ML-r²SCAN gives Mn1 Pt1 Si1 in Pnma a spin polarization at the Fermi level of -9 %.